Estimated by a model fitted to DFT

MgO, Cu(i)(+2), rock-salt | ML-r2SCAN | migration energy: 0.68 eV
garnet Y3Al5O12, Sb_int with charge +3 | estimated r2SCAN | migration energy: 1.35 eV
quartz-type GeO2, C_i in charge state 0 | ML-predicted HSE06 | hopping barrier for long-range diffusion: 2.21 eV
ZnTe [F-43m], arsenic migration by the vacancy mechanism, zinc-blende, on Te's site, paired with a vacancy of Te, charge +1 | estimated HSE06 | activation energy for migration: 1.55 eV
ZrO2 [P42/nmc], substitutional Cd on the Zr sublattice diffusing with a Zr vacancy carrying total charge -6, tetragonal | ML-predicted HSE06 | migration energy: 2.73 eV
WC-type TaN, Ag on N moving with a neighbouring V_N | ML-estimated r2SCAN | hopping barrier for long-range diffusion: 4.85 eV
MoS2, Ga in interstitial configuration with charge -1, bulk 2H | ML-r2SCAN | migration enthalpy: 1.21 eV
BAs, La substituting B and migrating via a B vacancy [+1], zinc-blende | ML-predicted HSE06 | activation energy for migration: 4.44 eV
Si [Fd-3m], Sr substituting Si and migrating via a Si vacancy [+2], diamond-cubic | ML-predicted HSE06 | migration barrier: 2.52 eV
SiC [P63mc], interstitial Zr atom, q = +2, 4H | ML-estimated r2SCAN | migration barrier: 2.32 eV
bixbyite In2O3, P on the O site paired with a O vacancy, q = +1 | ML-estimated r2SCAN | activation energy for migration: 2.26 eV
hcp Co, N interstitial | surrogate r2SCAN | long-range migration barrier: 1.12 eV
Cu2O [Pn-3m], interstitial Ga in charge state +3, cuprite | ML-predicted HSE06 | diffusion barrier: 0.58 eV
TiO2, I_int with charge +3, anatase | ML-predicted HSE06 | hopping barrier for long-range diffusion: 1.48 eV
Al2O3 [C2/m], Pd migration by the interstitial mechanism, θ-phase, charge +1 | ML-r2SCAN | kinetic barrier to long-range diffusion: 0.36 eV
YF3, Ge atom at an interstitial site [0], orthorhombic | ML-estimated r2SCAN | migration barrier: 0.72 eV